| crystal | space group | system | method | E_vac − E_VBM [eV] |
|---|---|---|---|---|
| Br3 C1 Mn1 | R-3c, #167 | (10-14) facet | ML-r²SCAN+U | 6.5 |
| Am3 Ga1 O6 | P42/mnm, #136 | (100) facet | ML-r²SCAN | 3.8 |
| RbSbO2 | Pbcm | (100) surface | ML-r²SCAN | 5.2 |
| In2 P1 Sb1 | P212121, #19 | (010) facet | ML-r²SCAN+rVV10 | 5.0 |
| Bi1 Mo2 O10 | P21/m, #11 | (100) facet | ML-r²SCAN+rVV10 | 7.9 |
| H4C3IN3Cl | P21/m | (001) surface | ML-r²SCAN+rVV10 | 6.1 |
| CsAgSn2F10·2H2O | C2/m, #12 | (10-1) facet | ML-r²SCAN | 6.8 |
| Ge2 Li10 O20 Si3 Sr5 | I4/mmm, #139 | (114) facet | ML-r²SCAN | 4.8 |
| KSeH3 | Cmmm | (111) surface | ML-r²SCAN+rVV10 | 4.7 |
| Ba1 La1 Lu1 O6 Ti1 | Pc, #7 | (010) facet | ML-r²SCAN | 5.6 |
| S | P3121 | (10-10) surface | ML-r²SCAN+rVV10 | 5.8 |
| Be1 Ge2 Mo1 O10 Tc1 | P4/n, #85 | (001) facet | ML-r²SCAN | 6.6 |